# Values estimated by a neural network for materials that may not exist (not calculations)

Ge3H16F7N in Cmmm was studied in ML-HSE06, where its estimated energy band gap equals 5.79 eV.
Ba₂Ag₂NP in Pmmn, #59 was studied in ML-HSE06, where its estimated energy band gap equals 0.65 eV.
Within ML-HSE06, NiMn4O5 in C2/m is found to have an estimated energy band gap of 2.89 eV.
Within ML-HSE06, CsAcBr₄ in P4/nbm, #125 is found to have an estimated energy band gap of 5.28 eV.
Within ML-HSE06, Li8Te2O9 in P-1 is found to have an estimated energy band gap of 4.05 eV.
Within ML-HSE06, FrHgF₅ in Imma, #74 is found to have an estimated energy band gap of 1.34 eV.
Within ML-HSE06, Sc2(SeO3)2(SeO4) in P21/c is found to have an estimated energy band gap of 5.80 eV.
RuGaAl in R-3c was studied in ML-HSE06, where its estimated energy band gap equals 0.33 eV.
Pb2ZrTiO6 in P63mc was studied in ML-HSE06, where its estimated energy band gap equals 3.83 eV.
NaBa₃TaO₆ in P2, #3 was studied in ML-HSE06, where its estimated energy band gap equals 4.94 eV.
TeS₅ in C2, #5 was studied in ML-HSE06, where its estimated energy band gap equals 2.23 eV.
Te4TiSe4 in I-42m was studied in ML-HSE06, where its estimated energy band gap equals 0.84 eV.